Estimated by a model fitted to DFT

orthorhombic palladium monogermanide (111)/cubic tantalum carbide (100) by ML-r2SCAN+rVV10 -> work of separation 1.71 J/m²
B3 beryllium telluride (110)/cubic magnesium aluminate (110) by ML-r2SCAN+rVV10 -> work of separation 1.46 J/m²
orthorhombic thorium disulfide (011)/orthorhombic Sr<sub>3</sub>GeO(100) by ML-r2SCAN+rVV10 -> work of separation 1.11 J/m²
Pnma Ru4Si3(001) on Fm-3m NaCl(100) by ML-r2SCAN+rVV10 (remark: this method failed a lab check: work of separation) -> work of separation 0.64 J/m²
face-centered cubic nickel(100)/rhombohedral nickel chloride (0001) by ML-r2SCAN+rVV10 (remark: this method failed a lab check: work of separation) -> work of separation 0.37 J/m²
CsCl-type YAg(110)/hexagonal cadmium(10-11) by ML-r2SCAN+rVV10 -> work of separation 2.03 J/m²
Fm-3m Ir(110) on Pnnm Ti2Se(010) by ML-r2SCAN+rVV10 -> work of separation 5.13 J/m²
body-centered cubic niobium(110)/half-Heusler TmNiSb(100) by ML-r2SCAN+rVV10 (remark: this method failed a lab check: work of separation) -> work of separation 2.86 J/m²
orthorhombic copper diselenide (010)/rhombohedral arsenic(0001) by ML-r2SCAN+rVV10 -> work of separation 0.32 J/m²
tetragonal niobium arsenide (103)/oP<sub>10</sub>-CrB<sub>4</sub>(100) by ML-r2SCAN+rVV10 -> work of separation 3.29 J/m²
L12-ordered CuAu<sub>3</sub>(110)/orthorhombic zirconium digermanide (021) by ML-r2SCAN+rVV10 -> work of separation 2.15 J/m²
face-centered cubic gold(110)/rhombohedral molybdenum diboride (01-12) by ML-r2SCAN+rVV10 -> work of separation 2.81 J/m²